About these data: all values are estimated by a machine-learned model of the named method and are neither calculated nor measured. Some random noise has been added.

Based on ML-predicted HSE06, the binding energy (positive if they attract) (between neutral defects) for a Cu interstitial adjacent to a vanadium interstitial in alpha-GaN is estimated at 1.2 eV.
With ML-predicted r²SCAN, the minimum segregation energy (interface minus semiconductor interior, at the most favourable site) for B at a site normally held by Ge at the buried interface of Ca₅Si₃-covered Ge(100) (remark: an idealized interface) is -0.42 eV.
If ML-predicted HSE06 is used for a single B interstitial bound to a vacancy whose nearest neighbours include three Sn in Si (remark: all defects neutral), the resulting incremental interstitial binding energy is 5.7 eV.
When Sb substituting for Ge at the buried interface of Yb-covered Ge(110) (remark: an idealized interface) is treated with ML-predicted r²SCAN, the interface segregation energy (lowest-energy interface site minus semiconductor bulk site) is -1.6 eV.
The entry for In(101) on N-terminated Ta₂N(-12-11) with H at a dose of 1.4e15 cm^-2 between them (remark: not checked against measurements) records the ML-predicted r²SCAN separation energy per unit area (after relaxation, impurity kept on the side that minimizes the energy) as 0.52 J m-2.
Based on ML-predicted r²SCAN+rVV10, the work of separation (relaxed, with the impurity staying on whichever surface gives the lower energy) for the interface between Sr(111) and Ta-terminated Ta₂N(10-11) containing S at a dose of 1.1e15 cm^-2 (remark: this method has passed no lab check, and failed one on pairs that react) is estimated at 2.17 J m-2.
In this work, the complex binding energy (energy cost of separating the pair) for neutral defects for Na on Si's site next to Y on Ge's site in zinc-blende SiGe (F-43m, an ordered alloy) at the ML-predicted HSE06 level is 2.9 eV.
The short answer is that the ML-predicted r²SCAN relaxed interfacial work of separation for the interface between Al(111) and SrF₂(110) containing 12.8 atoms of N per square nanometre (remark: not checked against measurements) is 0.3 J m-2.
